Surrogate-model predictions for real and hypothetical materials.

CaAg2SiSe4 in I222, orthorhombic, Au atom occupying a Si lattice site / ML-HSE06 (remark: further charges may be stable) / (-/0) level relative to the valence band maximum: 0.0 eV
monolayer BiOCl on Sn(100) / ML-r2SCAN+rVV10 / unrelaxed W_sep: 0.3 J/m2
NiPt8Ga2 in C2/m, monoclinic, (1 0 0) surface / ML-RPBE / energy of carbon adsorption with the revised Perdew–Burke–Ernzerhof (RPBE) functional: 2.8 eV
BaB2Se6 in Cmce, F on Se's site / ML-r2SCAN with HSE06 band edges (remark: further charges may be stable) / (-/0) level relative to the valence band maximum: 0.9 eV
Al(111) on TeO2(101) (paratellurite structure) / ML-r2SCAN+rVV10 with HSE06 band edges / φBn: 1.5 eV
a-Nd2Ti2O7 in contact with ML MoSe2 / ML-r2SCAN with hybrid band edges (remark: a learned potential made the glass; this method failed a lab check; 4f levels left out) / conduction band offset (CBO, Nd2Ti2O7 relative to MoSe2): 2.1 eV
KLi3H7Se3I5 in P21, monoclinic, (1 1 -1) surface / ML-r²SCAN / surface energy γ: 0.1 J/m2
Pnma PtSi(100) on I4/mmm XeF2(110) / ML-r2SCAN+rVV10 (remark: this method failed a lab check) / work of separation: 2.4 J/m2
InPO4 in Cmcm, orthorhombic, F atom occupying an O lattice site, growth conditions most conducive to defect formation / ML-r2SCAN with HSE06 band edges (remark: further charges may be stable) / energy of defect formation with the Fermi level at the gap centre: -0.3 eV
Zr5Ge3 on InP(001) / ML-r2SCAN with HSE06 band edges (remark: this method failed a lab check) / φBn: 0.4 eV
Mg2Cd3TeS4 in P21, at 300 K / ML-r²SCAN / κL (isotopically pure): 4 W/m-K
Eu7Mg15SnAs16 in P-3m1, trigonal / ML-r2SCAN+rVV10 (remark: without LO-TO splitting) / maximum zone-center phonon frequency (no LO-TO splitting): 313 cm⁻¹
a-HfO2–Sr3Nb interface, interfacial oxygen 4.5 nm⁻² / ML-r²SCAN (remark: a learned potential made the glass) / rigid work of separation: 2.9 J/m2
amorphous Si-Sr-O-N (cation ratio Si:Sr = 94:6, N/(N+O) = 0.37) / ML-HSE06 (remark: a learned potential made the glass) / estimated band gap including tail states: 4.4 eV
Na11ZrAs5 in Cm, monoclinic / ML-r²SCAN / formation energy: -0.6 eV/atom
La2SiGeO7 in C2/m, monoclinic / ML-r²SCAN / clamped-ion dielectric permittivity ε(∞): 3.4
HgSe in P3221, trigonal / ML-r2SCAN+rVV10 / average linear thermal expansion coefficient at 300 K: 19 10⁻⁶/K
amorphous Fe79Ni10Sn11 / ML-r²SCAN (remark: a learned potential made the glass) / density (d): 7.9 g cm⁻³
amorphous As96Sr4 oxide / ML-r²SCAN (remark: a learned potential made the glass) / formation energy per atom: -1.8 eV/atom
ScPt3(111)/orthorhombic BaTiO3(010) junction / ML-r2SCAN+rVV10 (remark: this method failed a lab check) / work of separation: 1.6 J/m2
KCaY4TaTeAs6 in P-42m, tetragonal / ML-r²SCAN / Drude plasma frequency: 1.8 eV
Pb2TiO(AsO4)2 in P21/c, monoclinic / ML-HSE06 / estimated band gap Eg: 4.0 eV
Hf2Au/Si(100) stack, with interfacial P / ML-r²SCAN / γ_int: 0.3 J/m2
Sc(OH)Br2·5H2O in P-1, triclinic / ML-HSE06 / estimated band gap Eg: 5.7 eV